Machine-learning estimates, not calculations

| crystal | theory | work of separation W_sep [J m-2] |
|---|---|---|
| P21/m Ta2Se3(10-1) on Fm-3m Fe3Si(110) | surrogate r2SCAN+rVV10 | 1.37 |